Machine-learning estimates, not calculations

We ran ML-predicted r2SCAN on Si migration by the vacancy mechanism in CdTe (space group F-43m) (zinc-blende, on Cd's site, paired with a vacancy of Cd, charge 0) and found that its migration barrier is 1.99 eV.
When substitutional I on the O sublattice beside Be substituting for Ga in β-Ga2O3 is calculated with estimated HSE06 (remark: shallow levels aren't counted), the +3/+2 ionization level above the VBM is 0.74 eV.
We ran estimated HSE06 on Sn on the Ca sublattice directly beside a single Si atom replacing Ca in alpha-CaF2 (remark: shallow levels aren't counted) and found that its +2/0 charge-state transition energy above the VBM is 6.32 eV.
We ran ML-estimated HSE06 on substitutional As on the O site immediately neighbouring the O monovacancy in hexagonal La2O3 and found that its reaction energy gain for As_O(-1) + v_O(+1) → As_O–v_O(0) is 0.74 eV.
We ran ML-HSE06 on the C_Sc-Ta_Sc pair in cubic Sc2O3 (space group Ia-3) (remark: shallow levels aren't counted) and found that its ε(+1/-1) − E_V is 4.28 eV.
We ran ML-predicted HSE06 on the Na_Be-V_Be complex in wurtzite BeO and found that its binding energy (positive if they attract) (Na_Be(-1) + v_Be(-2) → Na_Be–v_Be(-3)) is -0.83 eV.
We ran ML-HSE06 on a complex of Fe at an Al site and Mo in place of one Al atom in wurtzite AlN and found that its fixed-charge binding energy (q = +1) is 0.19 eV.
When a single Se atom replacing O and one Mg atom in place of a host Zr atom on neighbouring sites in monoclinic ZrO2 is calculated with ML-estimated HSE06, the binding energy of the pair in charge state 0 is 2.01 eV.
When a nearest-neighbor pair of a Zn interstitial and C in place of one Zn atom in wurtzite ZnO (space group P63mc) is calculated with ML-HSE06, the binding energy (positive if they attract) (C_Zn(+2) + Zn_i(+2) → C_Zn–Zn_i(+4)) is -0.75 eV.
When a complex of Li at a site normally held by Si and the Be interstitial at nearest-neighbour separation in Si-I is calculated with ML-estimated HSE06, the binding energy with pair and constituents neutral is 1.74 eV.
When the Ca_Mg-F_O complex in rock-salt MgO is calculated with estimated HSE06, the fixed-charge binding energy (q = -1) is 0.23 eV.
We ran surrogate HSE06 on Ni occupying one Al site next to an interstitial Cu atom in α-Al2O3 (remark: shallow levels aren't counted) and found that its transition level above valence band (+3/+2) is 0.14 eV.
When tantalum migration by the interstitial mechanism in GaSb (space group F-43m) (zinc-blende, charge +2) is calculated with surrogate r2SCAN, the diffusion barrier is 1.51 eV.
We ran estimated HSE06 on a nearest-neighbor pair of substitutional Nb on the Si sublattice and substitutional B on the Si sublattice in HfSiO4 (space group I41/amd) and found that its pair binding energy at total charge +2 is 0.01 eV.
When interstitially diffusing As [+1] in HfZrO4 (space group Pc) (ordered ferroelectric) is calculated with ML-r2SCAN, the long-range migration barrier is 1.29 eV.
We ran surrogate HSE06 on the nearest-neighbour configuration of one Na atom in place of a host In atom and substitutional Fe on the Zn site in InGaZnO4 (space group P2/m) (an ordered alloy) and found that its complex binding energy for total charge +1 is 0.42 eV.
When Be migration by the interstitial mechanism in AlAs (space group F-43m) (zinc-blende, charge +2) is calculated with surrogate r2SCAN, the migration barrier is 0.53 eV.
When a complex of Ga on the O sublattice and a single Sc atom replacing Y at nearest-neighbour separation in cubic Y2O3 is calculated with estimated HSE06 (remark: shallow levels aren't counted), the transition level for +5/+3 relative to the VBM is 1.77 eV.
We ran estimated HSE06 on Zn on Ge's site next to interstitial O in diamond-cubic Ge (space group Fd-3m) (remark: shallow levels aren't counted) and found that its ε(-1/-2) above the valence band maximum is 0.1 eV.
We ran ML-estimated HSE06 on Ca substituting for Si paired with an O_i interstitial in Si2N2O (space group Cmc21) and found that its complex binding energy, Ca_Si(-2) + O_i(-2) → Ca_Si–O_i(-4) is -1.32 eV.
When vanadium (V, which isn't a vacancy) on Si's site next to vanadium (V, which isn't a vacancy) on Si's site in 4H-SiC (space group P63mc) is calculated with estimated HSE06, the binding energy of the complex (positive means attraction) for (vanadium$_{\mathrm{Si}}$–vanadium$_{\mathrm{Si}}$)′ formed from vanadium$_{\mathrm{Si}}$′ + vanadium$_{\mathrm{Si}}^{×}$ is 0.41 eV.
When molybdenum in place of one titanium atom beside fluorine substituting for oxygen in rutile TiO2 is calculated with ML-HSE06 (remark: shallow levels aren't counted), the +1/0 thermodynamic level (from VBM) is 3.1 eV.
We ran ML-HSE06 on a single P vacancy directly beside the Fe_In substitutional defect in zinc-blende InP and found that its energy lowering upon pairing, Fe_In(-1) + v_P(+1) → Fe_In–v_P(0) is 0.84 eV.
We ran estimated HSE06 on a nearest-neighbor pair of an yttrium atom occupying a boron site and substitutional sodium on the boron sublattice in cubic BAs (space group F-43m) and found that its binding energy of the complex formed via Na_B(-1) + Y_B(0) → Na_B–Y_B(-1) is 0.54 eV.